Machine-learning estimates, not calculations

ML-r2SCAN+rVV10 gives I4/mcm Mo2B(001) on Pm-3m ZrIr3(100) an ideal work of separation of 6.76 J m⁻².
ML-r2SCAN+rVV10 predicts that fcc Rh(100) on rhombohedral AlF₃(011̄2) (remark: this method failed a lab check: work of separation) has an ideal work of separation of 0.42 J m⁻².
ML-r2SCAN+rVV10 gives pyrite-type CuS₂(100) on tetragonal Sn(110) an ideal work of separation of 0.74 J m⁻².
ML-r2SCAN+rVV10 predicts that Cu₃Au(111)/YF₃(010) (β-YF3 structure) (remark: this method failed a lab check: a work of adhesion's change between two substrates) has an ideal work of separation of 0.38 J m⁻².